Surrogate-model predictions

ScAl3(111) [Pm-3m]/Ti3InN(111) [Pm-3m] stack | ML-predicted r²SCAN+rVV10 | work of separation 3.33 J/m²
Fd-3m Si(100) on C2/c CaGa4O7(110) | ML-predicted r²SCAN+rVV10 | work of separation 2.47 J/m²
NiAl(110) [Pm-3m]/BiCuS2(100) [Pnma] stack | ML-predicted r²SCAN+rVV10 (remark: this method failed a lab check: work of separation) | work of separation 1.45 J/m²
Pmmn Cu3Sn(001) on R-3m Ca2PI(0001) | ML-predicted r²SCAN+rVV10 (remark: this method failed a lab check: work of separation) | work of separation 0.24 J/m²
RbBr(100) [Fm-3m]/Lu2Ti2O7(100) [Fd-3m] stack | ML-predicted r²SCAN+rVV10 | work of separation 0.68 J/m²
CuMnAs(100) [P4/nmm]/Ag3PS4(010) [Pmn21] stack | ML-predicted r²SCAN+rVV10 (remark: this method failed a lab check: work of separation) | work of separation 1.49 J/m²
LaTaO4(001) [P21/c]/Na2O(110) [Fm-3m] stack | ML-predicted r²SCAN+rVV10 | work of separation 1.99 J/m²
V3Ge(111) [Pm-3n]/Mo3Ge(111) [Pm-3n] stack | ML-predicted r²SCAN+rVV10 | work of separation 5.16 J/m²